Approximate values from a learned model (not calculations):

C14H16N4O4Sn in P21, #4 / ML-HSE06 / predicted electronic band gap 4.06 eV
K2MoBrCl4 in P21/c, #14 / ML-HSE06 / predicted electronic band gap 3.72 eV
Ca2Tl4In2Se7 in R3 / ML-HSE06 / predicted electronic band gap 1.88 eV
Sc2SnSe4 in P-1, #2 / ML-HSE06 / predicted electronic band gap 1.12 eV
Ra5Ta4O15 in P-3m1 / ML-DD-r²SCANH with spin-orbit coupling / predicted electronic band gap 5.35 eV
Be2SnGeAs4 in Pmn21, #31 / ML-HSE06 / predicted electronic band gap 0.93 eV
Ni6MnO8 in Fm-3m, #225 / ML-DD-r²SCANH with spin-orbit coupling / predicted electronic band gap 3.78 eV
Y5GaS4 in I4/m, #87 / ML-HSEsol / predicted electronic band gap 0.00 eV
Sc2VO5 in Pna21, #33 / ML-HSE06 / predicted electronic band gap 2.59 eV
NaSbF6 in R-3, #148 / ML-HSE06 / predicted electronic band gap 7.89 eV
Cu2GeTeS2 in Cc / ML-HSE06 / predicted electronic band gap 0.96 eV
MgCoGaO4 in P4122, #91 / ML-HSE06 / predicted electronic band gap 4.23 eV
InCoHfO5 in C2/c, #15 / ML-HSE06 / predicted electronic band gap 3.20 eV
KCa9SmSn4Se16 in R3m / ML-HSE06 (remark: 4f levels left out) / predicted electronic band gap 1.10 eV
Ca2ScF7 in P21/c, #14 / ML-HSE06 / predicted electronic band gap 9.05 eV
YSi3Te5S3 in P2/m, #10 / ML-HSE06 / predicted electronic band gap 0.35 eV